This document contains no calculations or measurements, only machine-learned estimates of what each named method would give. Some random noise has been added.

Applied to interstitial Mo added to a complex of one vacancy and four As on adjoining lattice sites in diamond-cubic germanium (Fd-3m), surrogate HSE06 gives the interstitial detachment energy (cost of moving the added interstitial far from the cluster, all species neutral) as about 1.8 eV.
Applied to germanium-site silver adjacent to hafnium at an interstitial site in zinc-blende Si0.5Ge0.5 (an ordered alloy), surrogate HSE06 gives the binding energy of the complex for neutral pair from neutral constituents (isolated defects minus complex) as 2.1 eV.
Density functional theory with surrogate HSE06 puts the binding energy (positive if they attract) (between neutral defects) for a complex of a substitutional Se impurity at the Ge site and a substitutional Sb impurity at the Ge site (Se_Ge–Sb_Ge) in zinc-blende Si₀.₅Ge₀.₅ (chemically ordered alloy) at 0.3 eV.
According to surrogate HSE06, the binding energy (positive if they attract) (between neutral defects) for the Nb–W complex (Nb_i–W_i) in zincblende Si0.5Ge0.5 (F-43m, an ordered alloy) equals 1.18 eV.
If you need the interstitial binding energy (relative to the existing neutral cluster and a distant neutral interstitial, positive if bound) for a single Ru interstitial trapped by a vacancy whose nearest neighbours include four Bi in elemental silicon, surrogate HSE06 gives about 0.8 eV.
The short answer is that the surrogate HSE06 binding energy (positive if they attract) (between neutral defects) for a pair made of an O interstitial and Si-site Hf (O$_{\mathrm{i}}$–Hf$_{\mathrm{Si}}$) in zinc-blende Si$_{0.5}$Ge$_{0.5}$ (atomically ordered alloy) is 1.1 eV.
Turning to the C-Ta pair (C<sub>Ge</sub>–Ta<sub>Si</sub>) in zinc-blende SiGe (F-43m, an ordered alloy), the surrogate HSE06 pairing energy for neutral pair from neutral constituents (> 0 is attractive) amounts to 1.49 eV.
Question: For the Hf_Ge-Alᵢ associate in zinc-blende Si₀.₅Ge₀.₅ (No. 216, chemically ordered alloy), what is the binding energy of the complex (energy cost of separating the pair) for neutral defects in surrogate HSE06? Answer: about 3.27 eV.
Using surrogate HSE06, we find that the E_bind (neutral defects, positive = bound) for a cobalt–palladium defect pair (Co_Ge–Pd_Ge) in Ge is -0.16 eV.
